Output of a DFT surrogate for materials that may not exist (not first-principles results).

## (101) AgFe(SeO4)2 surface (space group #12), from the bulk band edges
ML-r²SCAN+U results
IP: 7.46 eV